ML-r²SCAN+rVV10 predicts that NpBiLiS₄ (Imma, #74) has a volume of 25 Å³ per atom.
ML-DFT (r2SCAN) gives Sn2ZrRu3 (Cmmm) a volume of 17 Å³ per atom.